Estimated by a model fitted to DFT

[ML-predicted r²SCAN+rVV10] Cmc21 Si2N2O(100) on P21 Te2O5(001): work of interfacial separation = 3.4 J m-2
[ML-predicted r²SCAN+rVV10] MoS2(0001) (P6_3/mmc)/ZnSnAs2(110) (I-42d) interface: work of interfacial separation = 0.2 J m-2